Surrogate-model predictions.

TiO(BrO$_{3}$)$_{2}$(010) slab [Fdd2, no. 43] by ML-r²SCAN+U+rVV10 → ionisation energy 8.20 eV
Mg$_{2}$CuF$_{6}$(110) slab [P4$_{2}$/mnm, no. 136] by ML-DFT (r2SCAN) → ionisation energy 7.18 eV
AgZn$_{2}$F$_{6}$(310) slab [P4$_{2}$/mnm, no. 136] by ML-r²SCAN+rVV10 → ionisation energy 7.82 eV
Fe8Ag10Se2S15 [P21], (102) surface by ML-r²SCAN+D4 → ionisation energy 5.71 eV
LiBa₂AlBi₂H₂(112) slab [#115] by ML-DFT (r2SCAN) → ionisation energy 3.76 eV
GeWO$_{5}$(010) slab [Cc, no. 9] by ML-r²SCAN+rVV10 → ionisation energy 8.08 eV
ordered Li$_{2}$Mg$_{0.5}$Zn$_{0.5}$NbSe$_{4}$(101) slab [Fdd2, no. 43] by ML-DFT (r2SCAN) → ionisation energy 4.71 eV
Li$_{2}$LaIO$_{6}$(0001) slab [R$\bar{3}$, no. 148] by ML-DFT (r2SCAN) → ionisation energy 5.59 eV
RbGaI$_{4}$(011) slab [P2$_{1}$/c, no. 14] by ML-r²SCAN+rVV10 → ionisation energy 6.45 eV
Cs$_{3}$AsTe$_{3}$(110) slab [C2/c, no. 15] by ML-r²SCAN+rVV10 → ionisation energy 3.90 eV
Ho$_{2}$OSeF$_{2}$(10$\bar{1}$0) slab [P6$_{3}$/m, no. 176] by ML-DFT (r2SCAN) (remark: 4f levels left out) → ionisation energy 5.71 eV
Gd2CuPtO6 [P-1], (001) surface by ML-DFT (r2SCAN) → ionisation energy 5.41 eV